These calculated values have been blurred a little, so none is exact.

For the complex binding energy (energy released on pairing) for (C_N–V_B)[-] from C_N[0] + V_B[-] of C on N's site next to a vacancy of B in h-BN (P63/mmc) (remark: C_N–v_B can rearrange into a lower defect; v_B can rearrange into a lower defect), approximate PBE0 yields 1.49 eV.
The value we adopt for the approximate r2SCAN+rVV10 with HSE06 band edges p-type Schottky barrier of Im-3m Mo(100) on Pnma Sr3GeO(010) (remark: this method failed a lab check: a barrier's change between two metals on one substrate) is about 0.04 eV.
For the Al₀.₇₅In₀.₂₅As–Ga₀.₄₃₇₅In₀.₅₆₂₅As heterointerface on InP(001), approximate HSE06 with spin–orbit coupling gives the valence band step from In₀.₅₆₂₅Ga₀.₄₃₇₅As to In₀.₂₅Al₀.₇₅As as -0.32 eV.
Note that the approximate HSE06 hybrid DFT complex binding energy (energy released on pairing) for neutral defects for the Sn_Si–Coᵢ complex in diamond cubic silicon is 0.17 eV.
For MoW on top of a-HfO₂ (remark: a learned potential made the glass), approximate r2SCAN meta-GGA gives the unrelaxed W_sep as 2.45 J/m².
Within approximate HSE06 hybrid DFT, the transition level ε(-/3-) measured down from the CBM for the Mg_Zr–Y_Zr complex in baddeleyite (zirconia) comes to 3.87 eV.
This section concerns a 3-fold supercell of the (101̄2) grain boundary in ruthenium containing a monovacancy at the compressed site, whose segregation energy normalized by the number of defects in approximate LDA (VASP, on a learned potential's structure) is -1.86 eV.
The table lists the approximate LDA (Quantum ESPRESSO, on a learned potential's structure) segregation energy normalized by the number of defects for a Σ3(112) grain boundary in Mo with substitutional S at the tight site (2-fold supercell) as about -1.39 eV.
The approximate r2SCAN meta-GGA prediction for the bulk-to-interface segregation energy ΔE_seg (GaAs bulk reference) of Sb in place of As at the interface of AlAs on GaAs(001) (1.56×10¹⁴ per cm²) is 0.01 eV.
